# Neural-network predictions for real and hypothetical materials (not simulated directly)

compound  symmetry  theory  remark  result
amorphous Nb₂Ge₂O₉/GaN interface  -  ML-r2SCAN with hybrid band edges  a learned potential made the glass; this method failed a lab check  conduction band offset (CBO, barrier for electrons) 1.2 eV
Mo₃B₄ (0001) surface  P3̄m1  ML-r²SCAN  -  work function 5.7 eV